Estimates for ideal, clean interfaces

Fe2B(101)/Ni(110) interface; ML-predicted r2SCAN+rVV10; W_sep 4.8 J/m^2
AlB2-type YSi2(11-20)/Na(110) interface; ML-predicted r2SCAN+rVV10; W_sep 0.9 J/m^2
Pt2Si3(10-10)/Cu2CdGeS4(010) interface; ML-predicted r2SCAN+rVV10 (remark: this method failed a lab check: work of separation); W_sep 0.81 J/m^2
LuRh2(111)/MoO3(100) interface; ML-predicted r2SCAN+rVV10 (remark: this method failed a lab check: work of separation); W_sep 3.56 J/m^2
YPt2(100)/ZrGe2(010) interface; ML-predicted r2SCAN+rVV10; W_sep 3.34 J/m^2
NiAl(111)/RbDyS2(0001) interface; ML-predicted r2SCAN+rVV10 (remark: this method failed a lab check: work of separation); W_sep 0.4 J/m^2
ScSe(100)/SnS2(0001) interface; ML-predicted r2SCAN+rVV10 (remark: this method failed a lab check: work of separation); W_sep 1.38 J/m^2
CuAu(101) on N-ended Ta2N(11−21) (ε-Fe2N structure); ML-predicted r2SCAN+rVV10 (remark: this method has passed no lab check, and failed one on pairs that react); W_sep 1.98 J/m^2
Nb(110)/Sn-terminated orthorhombic perovskite-structured SrSnO3(010) interface; ML-predicted r2SCAN+rVV10 (remark: this method failed a lab check: a work of adhesion's change between two substrates); W_sep 4.11 J/m^2
HfH2(112)/Nb3Si2(110) interface; ML-predicted r2SCAN+rVV10; W_sep 2.89 J/m^2
NbRh3(100)/ZrRu(110) interface; ML-predicted r2SCAN+rVV10; W_sep 4.53 J/m^2
CoSi2(111)/Ta4AlC3(0001) interface; ML-predicted r2SCAN+rVV10; W_sep 4.38 J/m^2
Y(0001)/FeB-structured TiSi(210) interface; ML-predicted r2SCAN+rVV10 (remark: this method has passed no lab check, and failed one on pairs that react); W_sep 2.55 J/m^2
I4/mmm Y2BiO2(101) on Fm-3m Cu(111); ML-predicted r2SCAN+rVV10; W_sep 1.41 J/m^2
Sc(0001)/rock salt-structured ZrC(001) interface; ML-predicted r2SCAN+rVV10 (remark: this method has passed no lab check, and failed one on pairs that react); W_sep 2.85 J/m^2
Ni(111)/rock salt-structured KBr(110) interface; ML-predicted r2SCAN+rVV10 (remark: this method failed a lab check: a work of adhesion's change between two substrates); W_sep 0.52 J/m^2
I-4 Ni3P(100) on F-43m NbFeSb(110); ML-predicted r2SCAN+rVV10 (remark: this method failed a lab check: work of separation); W_sep 3.17 J/m^2
Gd2BiO2(103)/HfSiO4(110) interface; ML-predicted r2SCAN+rVV10 (remark: this method failed a lab check: work of separation); W_sep 1.03 J/m^2
Nb(110)/ZrAl3(001) interface; ML-predicted r2SCAN+rVV10; W_sep 4.33 J/m^2
In(110)/Bi2O2Se(103) interface; ML-predicted r2SCAN+rVV10 (remark: this method failed a lab check: work of separation); W_sep 0.65 J/m^2
TiSi2(010) [Fddd]/LiOH(001) interface; ML-predicted r2SCAN+rVV10 (remark: this method failed a lab check: work of separation); W_sep 0.32 J/m^2
Er(0001)/YB4(100) interface; ML-predicted r2SCAN+rVV10; W_sep 3.08 J/m^2
Au(111)/ruthenium diboride-structured RuB2(110) interface; ML-predicted r2SCAN+rVV10 (remark: this method has passed no lab check, and failed one on pairs that react); W_sep 2.53 J/m^2
I41/amd Sn(100) on P2/c ScTaO4(010); ML-predicted r2SCAN+rVV10 (remark: this method failed a lab check: work of separation); W_sep 0.44 J/m^2